a-Se-Te-Sb-Ge (18 at.% Te, 16 at.% Sb and 14 at.% Ge, balance Se)
functional: ML-r²SCAN
remark: a learned potential made the glass
static dielectric constant: 17.1